Rough figures, taken from calculations and perturbed at random

approximate HSE predicts that Mg on Hf's site next to S on O's site in monoclinic HfO2 in P21/c (remark: Mg_Hf–S_O(+4) may not be converged) has a pair binding energy (isolated defects minus complex) for Mg_Hf⁰ + S_O⁺⁴ ⇌ (Mg_Hf-S_O)⁺⁴ of 3.73 eV. approximate HSE gives a nearest-neighbor Ti_Si–P_C pair in 4H-SiC a pair binding energy (isolated defects minus complex) for P_C⁺¹ + Ti_Si⁻¹ ⇌ (P_C-Ti_Si)⁰ of 1.23 eV.